Within ML-r²SCAN and r²SCAN+rVV10, the gallium indium antimonide Ga₂InSb₃ [#119] is found to have a frequency of the highest polar LO mode of 225 cm⁻¹. the samarium molybdenum oxide Sm₅Mo₂O₁₂ [#1] was studied in ML-r²SCAN+U and HSE06, where its frequency of the highest polar LO mode equals 766 cm⁻¹. ordered Ba₁.₅Ca₀.₅YSbO₆ [#146] was studied in ML-r²SCAN, where its frequency of the highest polar LO mode equals 748 cm⁻¹. the rubidium chromium chloride Rb₃Cr₂Cl₉ [#194] was studied in ML-r²SCAN+U+rVV10 and HSE06, where its frequency of the highest polar LO mode equals 379 cm⁻¹.